In place of calculations or measurements, all entries below give a machine-learned model's estimate of what the named method would yield. Some random noise has been added.

The ML-estimated HSE06 defect binding energy (pair and separate parts all uncharged, positive means bound) for the 1NN complex of the Na interstitial with substitutional Ru in Si (Fd-3m) is 1.3 eV.
The ML-estimated r2SCAN result for the segregation energy per dopant atom of the amorphous Sc0.9Hf0.1O1.55/Si(001) interface with B occupying one Si site (remark: an idealized interface; a learned potential made the glass) is -0.71 eV.
If you need the relaxed interfacial work of separation for the Mo(110)/Sr-ended SrHfO3(010) (orthorhombic perovskite structure) interface with Zr at a coverage of 3/4 ML (remark: not checked against measurements), ML-estimated r2SCAN gives 0.9 J/m2.
Next is the amorphous Tb2O3/Si(001) heterointerface hosting an extra Pd atom between lattice sites (remark: an idealized interface; a learned potential made the glass), where ML-estimated r2SCAN puts the segregation energy (final minus initial energy as the dopant leaves the semiconductor interior for the best interface site) at -1.3 eV.
Turning to the Sb_As substitutional defect next to one Nb atom in place of a host B atom in BAs (F-43m), the ML-estimated HSE06 pair binding energy (neutral charge states, negative if unbound) amounts to about 1.2 eV.
